Approximate values: calculated results with some random noise added.

Approximate r²SCAN predicts the segregation energy at the most favorable site for As dissolved in Co (hcp) at 650 K to be -0.05 eV.
Approximate r²SCAN segregation energy at the most favorable site for Cd dissolved in Co (hcp) at 400 K: about -0.52 eV.
Method: approximate r²SCAN; property: segregation energy at the most favorable site; structure: a solid solution of boron in cobalt at a temperature of 700 K; value: about -2.16 eV.
We consider a solid solution of calcium in copper at a temperature of 550 K, for which the approximate r²SCAN segregation energy at the most favorable site is about -1.76 eV.
If approximate r²SCAN is used for a solid solution of lithium in silver at a temperature of 500 K, the resulting segregation energy at the most favorable site is 0.2 eV.
For Ni in Co at 400 K, approximate r²SCAN gives the segregation energy at the most favorable site as about -0.1 eV.
The segregation energy at the most favorable site that approximate r²SCAN assigns to a solid solution of gallium in titanium at a temperature of 750 K is about -0.36 eV.
Turning to a solid solution of copper in tantalum at a temperature of 800 K, the approximate r²SCAN segregation energy at the most favorable site amounts to -1.28 eV.
The approximate r²SCAN value of the segregation energy at the most favorable site for a solid solution of magnesium in iridium at a temperature of 850 K is -0.67 eV.
The predicted segregation energy at the most favorable site for a solid solution of oxygen in cobalt at a temperature of 750 K, using approximate r²SCAN, is -1.17 eV.
In approximate r²SCAN, the segregation energy at the most favorable site associated with Pt in Al at 500 K is about -0.54 eV.
The approximate r²SCAN number for the segregation energy at the most favorable site of a solid solution of silicon in ruthenium at a temperature of 400 K is -1.4 eV.
The short answer is that the approximate r²SCAN segregation energy at the most favorable site for a solid solution of gold in platinum at a temperature of 500 K is about -0.18 eV.
